Surrogate-model predictions

We ran ML-HSE06 on strontium migration by the vacancy mechanism in Y2O3 (space group Ia-3) (bixbyite, on Y's site, paired with a vacancy of Y, charge -4) and found that its rate-limiting migration barrier is 2.69 eV.
We ran ML-HSE06 on interstitial H beside a W atom occupying a Hf site in HfO2 (space group Pca21) (remark: shallow levels aren't counted) and found that its transition level above valence band (0/-1) is 4.15 eV.
When a single H interstitial and F on the Si sublattice on neighbouring sites in silicon is calculated with ML-HSE06, the fixed-charge binding energy (q = +2) is 2.18 eV.
We ran ML-predicted HSE06 on a complex of the N interstitial and an extra Cu atom between lattice sites at nearest-neighbour separation in theta-Al2O3 (space group C2/m) and found that its binding energy (positive if they attract) (Cu_i(+1) + N_i(-1) → Cu_i–N_i(0)) is 1.17 eV.
We ran ML-HSE06 on the O_Si-Cr_i complex in 4H-SiC (space group P63mc) (remark: shallow levels aren't counted) and found that its transition level below conduction band (0/-1) is 0.5 eV.
We ran ML-HSE06 on In on the Zn site paired with a Zn vacancy [-1] in ZnSe (space group F-43m) (zinc-blende) and found that its migration energy is 1.56 eV.
We ran estimated HSE06 on a complex of Cd substituting for Zr and Fe replacing a Hf atom in Hf0.5Zr0.5O2 in hafnia's polar orthorhombic form, with Hf and Zr in alternate (001) planes (remark: shallow levels aren't counted) and found that its transition level for -2/-3 relative to the VBM is 1.62 eV.
When a nearest-neighbor pair of substitutional Y on the Zn sublattice and In on the Zn site in B4 ZnO is calculated with surrogate HSE06, the binding energy (Fermi level at the valence band's top) is -0.46 eV.
When the Mo_Ga-Be_i complex in wurtzite GaN is calculated with estimated HSE06 (remark: shallow levels aren't counted), the (+1/0) level measured from the valence band maximum is 3.13 eV.
When the F_Ru-V_Ru pair in hcp Ru is calculated with ML-predicted r2SCAN, the hopping barrier for long-range diffusion is 1.42 eV.
When lithium at an aluminum site next to substitutional tungsten on the aluminum sublattice in wurtzite AlN is calculated with surrogate HSE06, the binding energy for E_F pinned at mid-gap is 1.95 eV.
When Ti(i)(+1) in litharge-type SnO is calculated with ML-estimated HSE06, the kinetic barrier to long-range diffusion is 1.13 eV.